These calculated values have been blurred a little, so none is exact.

The short answer is that the approximate DFT (r2SCAN) segregation energy relative to bulk germanium for C substituting for Ge at the interface between GaAs and the Ge(110) substrate (0.73·10¹⁴ at./cm²) is -0.16 eV.
Note that the approximate hybrid DFT (HSE06) E$_{b}$ (> 0 is attractive) for Fermi level in the middle of the gap for the In-Li pair (In$_{Ga}$–Li$_{i}$) in wurtzite gallium(III) nitride (P6$_{3}$mc) is about -0.1 eV.
If you need the valence band offset (Si$_{0.5}$Ge$_{0.5}$ relative to Si) for the interface between the Si$_{0.5}$Ge$_{0.5}$ film and the Si(001) substrate (remark: the alloy is an ordered stand-in), approximate hybrid DFT (HSE06) gives about 0.2 eV.
The migration barrier for 3D diffusion that approximate hybrid DFT (HSE06) assigns to v$_{Zn}$-mediated Al$_{Zn}$ diffusion in zinc telluride (F$\bar{4}$3m, zinc-blende, q = -1) is about 1.7 eV.
Modelling migration of the Hf interstitial in carborundum (P6$_{3}$mc, 4H, q = +4) with approximate DFT (r2SCAN), one finds that the upper bound to the energy barrier for migration in three dimensions is 3.12 eV.
For the F-vacancy pair (F$_{O}$–v$_{Hf}$) in ordered Hf$_{0.5}$Zr$_{0.5}$O$_{2}$ (Pc, ordered alloy) (remark: F_O–v_Hf can rearrange into a lower defect), we find the approximate DFT (r2SCAN) minimum computed energy of the pair at 4.77 Å relative to the pair at its shortest separation (total charge -3) to be about 1.12 eV.
For Na_i at the Ge/Si(110) heterointerface (1.59·10¹⁴ at./cm²), the segregation energy relative to bulk germanium expected from approximate DFT (r2SCAN) is about -0.03 eV.
For the Sr-Ti pair (Sr$_{Zr}$–Ti$_{Zr}$) in monoclinic zirconium oxide (P2$_{1}$/c) (remark: the host may rearrange around Sr_Zr–Ti_Zr(0); the host may rearrange around Sr_Zr(0)), approximate hybrid DFT (HSE06) gives the E$_{b}$ (> 0 is attractive) for neutral pair from neutral constituents as 1.5 eV.
Turning to N on Si's site next to interstitial Ni in diamond cubic Si (Fd-3m) (remark: the host may rearrange around N_Si–Ni_i(-1)), the approximate hybrid DFT (HSE06) E$_{b}$ (> 0 is attractive) for Fermi level at the conduction band minimum amounts to 0.87 eV.
